Machine-learning estimates, not calculations

ML-predicted HSE06 run on α-Al2O3, Cl at an interstitial site and one H atom in an interstitial position on neighbouring sites finished: energy gain upon Cl_i(-1) + H_i(+1) → Cl_i–H_i(0) = 1.77 eV
estimated HSE06 run on anatase TiO2, Mg-on-Ti substitution directly beside the Nb_Ti substitutional defect finished: defect-pair binding energy for Mg_Ti(-2) + Nb_Ti(+1) → Mg_Ti–Nb_Ti(-1) = 0.2 eV
estimated HSE06 run on c-Si, Sc on the Si sublattice as a nearest neighbour of an interstitial Co atom finished: binding energy for Sc_Si(0) + Co_i(+1) → Sc_Si–Co_i(+1) = 0.66 eV
ML-estimated HSE06 run on diamond, Cl_i interstitial beside a nitrogen atom occupying a carbon site finished: binding energy (positive if they attract) (N_C(+1) + Cl_i(0) → N_C–Cl_i(+1)) = 2.02 eV
estimated HSE06 run on cubic CdTe, Mn at an interstitial site with the F_Te substitutional defect as its nearest neighbour finished: binding energy of the complex formed via F_Te(-1) + Mn_i(0) → F_Te–Mn_i(-1) = 0.85 eV
surrogate HSE06 run on 4H-SiC in P63mc, nearest-neighbor pair of Be at a C site and Al in place of one Si atom finished: pair binding energy (Al_Si(-1) + Be_C(-1) → Al_Si–Be_C(-2)) = -0.38 eV
ML-HSE06 run on polar orthorhombic HfO2, Na_Hf-Sr_Hf complex finished: defect-pair binding energy for Na_Hf(-3) + Sr_Hf(-2) → Na_Hf–Sr_Hf(-5) = -0.81 eV
ML-predicted HSE06 run on cassiterite (SnO2), Nb at a site normally held by Sn adjacent to Ca at a site normally held by Sn finished: E_B (neutral) = 3.02 eV
ML-predicted HSE06 run on bixbyite In2O3, Ag_In-Y_In complex finished: binding energy (positive if they attract) (Fermi level at mid-gap) = 0.13 eV
estimated HSE06 run on rutile GeO2, Nb_Ge-F_i pair finished: binding energy of the complex formed via Nb_Ge(+1) + F_i(-1) → Nb_Ge–F_i(0) = 0.88 eV
surrogate HSE06 run on bulk 2H-MoS2, I_S-Se_S pair finished: reaction energy gain for I_S(+1) + Se_S(0) → I_S–Se_S(+1) = -0.08 eV
ML-estimated HSE06 run on wurtzite AlN, Li on Al's site next to interstitial Li finished: binding energy of the 0 complex = 1.38 eV
surrogate HSE06 run on beta-Ga2O3, first-neighbour pair formed by As on the Ga sublattice and a single Fe interstitial finished: binding energy with the Fermi level at mid-gap = -0.84 eV
ML-estimated HSE06 run on zircon-type ZrSiO4, Ca replacing a Si atom next to Mg in place of one Zr atom finished: neutral binding energy = 2 eV
ML-HSE06 run on wurtzite GaN, first-neighbour pair formed by the Hf_Ga substitutional defect and the B_Ga substitutional defect finished: neutral complex dissociation energy = 0.16 eV
ML-HSE06 run on monoclinic ZrO2, Y at a site normally held by Zr directly beside In on the Zr sublattice finished: binding energy, neutral complex from neutral partners = 1.16 eV